ML estimates for real and hypothetical materials (not simulated directly):

At the ML-r2SCAN level, IrAsS in No. 198 shows a (e31,f²/ε)_max of 0.0 GPa.